These calculated values have been blurred a little, so none is exact.

We report the approximate HSE06 binding energy (positive if they attract) (between neutral defects) for Ca on Zr's site next to Sr on Zr's site in monoclinic ZrO2 (P21/c) (remark: the host may rearrange around Ca_Zr–Sr_Zr(0); the host may rearrange around Ca_Zr(0); the host may rearrange around Sr_Zr(0)) as about 1.31 eV.
Property: binding energy (positive if they attract) (N_O(-1) + F_i(-1) → N_O–F_i(-2)); system: a F<sub>i</sub>-N<sub>O</sub> pair in monoclinic InGaZnO<sub>4</sub> (P2/m, modeled as an ordered alloy) (remark: N_O–F_i can rearrange into a lower defect; F_i can rearrange into a lower defect); approximate PBE0 value: -0.15 eV.
The predicted partition energy (inside Si0.5Ge0.5 less inside Si) for the bromine interstitial defect at the interface formed by Si<sub>0.5</sub>Ge<sub>0.5</sub> on the (111) face of silicon (1.95×10¹⁴ cm⁻²) (remark: another sort of site lies lower; the alloy is an ordered stand-in), using approximate r2SCAN, is -0.28 eV.
With approximate r²SCAN with HSE06 band edges, the electron barrier for a La/InAs(110) stack (remark: this method failed a lab check: a barrier's change between two contacts on one III–V crystal; this method failed a lab check: a barrier's change between two nitrides or other such compounds on Si or Ge) is about -1.32 eV.
Evaluating the upper bound on the migration barrier (in all three dimensions) for F<sub>i</sub> migration in wurtzite BeO (P6<sub>3</sub>mc, q = -1) with approximate r2SCAN gives about 1.0 eV.
Question: For AlSb(110)/La<sub>2</sub>Hf<sub>2</sub>O<sub>7</sub>(110), what is the valence offset (film less substrate) in approximate r²SCAN+rVV10 with HSE06 band edges? Answer: about 3.34 eV.
What does approximate r2SCAN give for the transition level above valence band (-1/-2) of a La<sub>Al</sub>-F<sub>O</sub> pair in alpha-Al<sub>2</sub>O<sub>3</sub> (R-3c) (remark: some electrons of F_O–La_Al(-2) may be the host's own)? about 6.69 eV.
The table lists the approximate r2SCAN segregation energy (from the interior of AlN) for In_Al or In_Ga at the AlN/GaN(0001) interface (2.85×10¹⁴ cm⁻²) as -0.1 eV.
Approximate r²SCAN with HSE06 band edges | Ta3Sn on 4H-SiC(000-1) (remark: this method failed its lab check) | hole barrier | about 1.3 eV
The approximate HSE06 number for the metastable transition level above valence band (-1/-2) of an Y<sub>Zr</sub>-La<sub>Hf</sub> pair in monoclinic HfZrO<sub>4</sub> (Pc, modeled as an ordered alloy) is about 0.6 eV.
